All values below are estimates from a machine-learned model of what the named method would give, not calculations or measurements. Some random noise has been added.

In the surrogate r2SCAN description of an interstitial Ag atom in the interfacial region of ZrGe2/SiGe(110) (remark: an idealized interface), the segregation energy (negative when the best interface site is more stable than a site inside the semiconductor) is about -2.1 eV.
For a system consisting of substitutional N on the Si site placed at the ZrGe (FeB type)-on-SiGe(110) interface (remark: an idealized interface), the surrogate r2SCAN energy of segregation (dopant at the optimal interface site minus dopant in the semiconductor) is -2.40 eV.
Going by surrogate r2SCAN, the segregation energy per dopant atom for S substituting for Ge sitting between the RhO2 film and the Ge(111) surface (remark: an idealized interface) should be -2.8 eV.
Next is the amorphous Ta0.7Ga0.3O2.2/Si(001) heterointerface hosting interstitial vanadium (remark: an idealized interface; a learned potential made the glass), where surrogate r2SCAN puts the dopant segregation energy (positive if the dopant prefers the semiconductor interior to every interface site) at 0.23 eV.
